ML estimates for known or invented materials.

ML-r2SCAN+rVV10 gives two-layer RhOCl (remark: this method failed a lab check) a separation work of 0.265 J m⁻².
ML-r2SCAN+rVV10 predicts that bilayer PdS2 (remark: this method failed a lab check) has a separation work of 0.400 J m⁻².
ML-r2SCAN+rVV10 gives bilayer Bi2Te3 (remark: this method failed a lab check) a separation work of 0.301 J m⁻².
ML-r2SCAN+rVV10 gives two-layer Ti₂S₅ (remark: this method failed a lab check) a separation work of 0.342 J m⁻².
ML-r2SCAN+rVV10 predicts that bilayer NbCoTe4 (remark: this method failed a lab check) has a separation work of 0.365 J m⁻².
ML-r2SCAN+rVV10 predicts that two-layer V₂Se (remark: this method failed a lab check) has a separation work of 0.489 J m⁻².
ML-r2SCAN+rVV10 predicts that two-layer Zr₂SiAsTe₂ (remark: this method failed a lab check) has a separation work of 0.412 J m⁻².
ML-r2SCAN+rVV10 gives two-layer Pb₂CoSe₄ (remark: this method failed a lab check) a separation work of 0.408 J m⁻².
ML-r2SCAN+rVV10 gives two-layer CuCl(OH) (remark: this method failed a lab check) a separation work of 0.449 J m⁻².
ML-r2SCAN+rVV10 predicts that bilayer CrAgP2Se6 (remark: this method failed a lab check) has a separation work of 0.262 J m⁻².
ML-r2SCAN+rVV10 gives two-layer FePdSe₄ (remark: this method failed a lab check) a separation work of 0.486 J m⁻².
ML-r2SCAN+rVV10 predicts that two-layer CoAs₂F₁₂ (remark: this method failed a lab check) has a separation work of 0.249 J m⁻².
ML-r2SCAN+rVV10 gives two-layer CoI₂ (remark: this method failed a lab check) a separation work of 0.217 J m⁻².
ML-r2SCAN+rVV10 predicts that two-layer Ca₂N (remark: this method failed a lab check) has a separation work of 0.504 J m⁻².
ML-r2SCAN+rVV10 predicts that two-layer CoRuS₄ (remark: this method failed a lab check) has a separation work of 0.643 J m⁻².
ML-r2SCAN+rVV10 predicts that two-layer ReTeS (remark: this method failed a lab check) has a separation work of 0.334 J m⁻².
ML-r2SCAN+rVV10 predicts that two-layer TaSe₂Cl₂ (remark: this method failed a lab check) has a separation work of 0.234 J m⁻².
ML-r2SCAN+rVV10 predicts that two-layer ZrVS₄ (remark: this method failed a lab check) has a separation work of 0.318 J m⁻².
ML-r2SCAN+rVV10 gives two-layer TaFeTe₄ (remark: this method failed a lab check) a separation work of 0.360 J m⁻².
ML-r2SCAN+rVV10 gives two-layer NaHSe (remark: this method failed a lab check) a separation work of 0.254 J m⁻².
ML-r2SCAN+rVV10 predicts that two-layer MnI (remark: this method failed a lab check) has a separation work of 0.224 J m⁻².
ML-r2SCAN+rVV10 gives bilayer Td-WTe2 (remark: this method failed a lab check) a separation work of 0.340 J m⁻².
ML-r2SCAN+rVV10 predicts that bilayer RuSe2 (remark: this method failed a lab check) has a separation work of 0.435 J m⁻².
ML-r2SCAN+rVV10 predicts that two-layer ThVTe₄ (remark: this method failed a lab check) has a separation work of 0.321 J m⁻².
ML-r2SCAN+rVV10 gives two-layer TiMnS₄ (remark: this method failed a lab check) a separation work of 0.318 J m⁻².
ML-r2SCAN+rVV10 predicts that two-layer MnTe₂ (remark: this method failed a lab check) has a separation work of 0.384 J m⁻².
ML-r2SCAN+rVV10 predicts that two-layer HfTe₃ (remark: this method failed a lab check) has a separation work of 0.381 J m⁻².
ML-r2SCAN+rVV10 predicts that bilayer Nb2S5 (remark: this method failed a lab check) has a separation work of 0.321 J m⁻².
ML-r2SCAN+rVV10 gives bilayer ThOBr2 (remark: this method failed a lab check) a separation work of 0.274 J m⁻².
ML-r2SCAN+rVV10 predicts that two-layer TaPd₂S₂ (remark: this method failed a lab check) has a separation work of 0.409 J m⁻².
ML-r2SCAN+rVV10 gives two-layer Sc₂CuS₄ (remark: this method failed a lab check) a separation work of 0.356 J m⁻².
ML-r2SCAN+rVV10 gives bilayer NaBi(OH)4 (remark: this method failed a lab check) a separation work of 0.489 J m⁻².